# Machine-learning estimates for real and hypothetical materials (not calculations)

## Mn1 Te4 Ti4 [I4/m]
ML-r2SCAN+rVV10 results
plasmonic quality −ε1/ε2 at 633 nm: 0.00